Estimated by a model fitted to DFT

Q: What does surrogate r2SCAN+rVV10 give for Pm-3n Mo3Ge(100) on Pm-3m YAg(100)?
A: The interfacial work of separation is 3.4 J m⁻².

Q: What does surrogate r2SCAN+rVV10 give for Fm-3m HfN(100) on P63/mmc Zr2InN(0001)?
A: The interfacial work of separation is 2.4 J m⁻².

Task: estimate the surrogate r2SCAN+rVV10 result for the ZrW$_2$ (110) [Fd-3m]/Ir$_3$Ge$_7$ (110) [Im-3m] interface.
Answer: interfacial work of separation 4.4 J m⁻²

Q: What does surrogate r2SCAN+rVV10 give for the RbLaO$_2$ (10-14) [R-3m]/Y$_3$TaO$_7$ (010) [C222$_1$] interface?
A: The interfacial work of separation is 0.9 J m⁻².

Task: estimate the surrogate r2SCAN+rVV10 result for Fm-3m Rh(100) on C2/c Ta2O5(110) (remark: this method failed a lab check: work of separation).
Answer: interfacial work of separation 1.4 J m⁻²

Q: What does surrogate r2SCAN+rVV10 give for I4/mmm WSi2(001) on P6/mmm YCo5(0001)?
A: The interfacial work of separation is 4.6 J m⁻².

Task: estimate the surrogate r2SCAN+rVV10 result for the NbGe$_2$ (0001) [P6$_2$22]/GaSb (111)A [F-43m] interface (remark: this method failed a lab check: work of separation).
Answer: interfacial work of separation 1.4 J m⁻²

Q: What does surrogate r2SCAN+rVV10 give for the LaMg (110) [Pm-3m]/Al$_2$O$_3$ (100) [C2/m] interface (remark: this method failed a lab check: work of separation)?
A: The interfacial work of separation is 0.8 J m⁻².